Machine-learning estimates, not calculations

When the cubic LaTe(100)/orthorhombic GeSe(100) interface is calculated with ML-predicted r²SCAN+rVV10 (remark: this method failed a lab check: work of separation), the interfacial work of separation is 1.02 J/m².
When the cubic NdHg(110)/hexagonal CoSn(202̄1) interface is calculated with ML-predicted r²SCAN+rVV10, the interfacial work of separation is 2.12 J/m².
We ran ML-predicted r²SCAN+rVV10 on the monoclinic CuAl(001)/monoclinic NdS₂(100) interface (remark: this method failed a lab check: work of separation) and found that its interfacial work of separation is 1.42 J/m².
We ran ML-predicted r²SCAN+rVV10 on the orthorhombic Mo₂C(010)/monoclinic TaSb₂(101̄) interface and found that its interfacial work of separation is 2.27 J/m².
We ran ML-predicted r²SCAN+rVV10 on the trigonal SiTe₂(0001)/cubic CuAu₃(111) interface and found that its interfacial work of separation is 1.03 J/m².
When the cubic TiN(100)/hexagonal LaCu₂(101̄1) interface is calculated with ML-predicted r²SCAN+rVV10, the interfacial work of separation is 1.58 J/m².
We ran ML-predicted r²SCAN+rVV10 on the rhombohedral PdCoO₂(0001)/cubic AlSb(111)B interface (remark: this method failed a lab check: work of separation) and found that its interfacial work of separation is 3.93 J/m².
We ran ML-predicted r²SCAN+rVV10 on the cubic Ca(111)/hexagonal CuS(0001) interface and found that its interfacial work of separation is 4.5 J/m².
We ran ML-predicted r²SCAN+rVV10 on the cubic Bi₂Ir₂O₇(111)/cubic Rb₂PtCl₆(111) interface (remark: this method failed a lab check: work of separation) and found that its interfacial work of separation is 0.87 J/m².
When the cubic LaTe(100)/cubic KZnF₃(100) interface is calculated with ML-predicted r²SCAN+rVV10 (remark: this method failed a lab check: work of separation), the interfacial work of separation is 0.79 J/m².
We ran ML-predicted r²SCAN+rVV10 on Pm-3m Na3OCl(110) on Pnnm RuSb2(110) and found that its interfacial work of separation is 0.75 J/m².
We ran ML-predicted r²SCAN+rVV10 on the rhombohedral KPrTe₂(101̄4)/tetragonal ZnGeAs₂(110) interface and found that its interfacial work of separation is 0.47 J/m².
When Fm-3m HfN(100) on C2/c Ba2ZnO3(001) is calculated with ML-predicted r²SCAN+rVV10 (remark: this method failed a lab check: work of separation), the interfacial work of separation is 1.62 J/m².
We ran ML-predicted r²SCAN+rVV10 on P63/mcm Ti5Si3(0001) on P-3m1 CaZn2As2(0001) (remark: this method failed a lab check: work of separation) and found that its interfacial work of separation is 2.89 J/m².
When the hexagonal Ti(101̄0)/monoclinic NbTe₂(101̄) interface is calculated with ML-predicted r²SCAN+rVV10, the interfacial work of separation is 2.2 J/m².
When the hexagonal LaZn₅(0001)/orthorhombic GeS(100) interface is calculated with ML-predicted r²SCAN+rVV10 (remark: this method failed a lab check: work of separation), the interfacial work of separation is 0.9 J/m².
We ran ML-predicted r²SCAN+rVV10 on the tetragonal AlInP₂(112) [zincblende (110)]/orthorhombic YScO₃(001) interface and found that its interfacial work of separation is 1.82 J/m².
We ran ML-predicted r²SCAN+rVV10 on Fm-3m Co(100) on Pm-3m Ni3Si(111) and found that its interfacial work of separation is 4.27 J/m².
We ran ML-predicted r²SCAN+rVV10 on the tetragonal TaAs(001)/cubic BP(110) interface (remark: this method failed a lab check: work of separation) and found that its interfacial work of separation is 3.5 J/m².
We ran ML-predicted r²SCAN+rVV10 on the cubic LuS(100)/monoclinic Ga₂O₃(100) interface (remark: this method failed a lab check: work of separation) and found that its interfacial work of separation is 0.89 J/m².
When the cubic ZrW₂(110)/orthorhombic NbB(111) interface is calculated with ML-predicted r²SCAN+rVV10, the interfacial work of separation is 5.97 J/m².
When Pt(111) deposited on TaN-ended tungsten carbide-type TaN(101̄1) is calculated with ML-predicted r²SCAN+rVV10 (remark: this method has passed no lab check, and failed one on pairs that react), the interfacial work of separation is 3.7 J/m².
We ran ML-predicted r²SCAN+rVV10 on Ru(0001) deposited on NiSi(111) (remark: this method has passed no lab check, and failed one on pairs that react) and found that its interfacial work of separation is 4.68 J/m².
We ran ML-predicted r²SCAN+rVV10 on the hexagonal LaGa₂(101̄1)/cubic YbHg(110) interface and found that its interfacial work of separation is 1.88 J/m².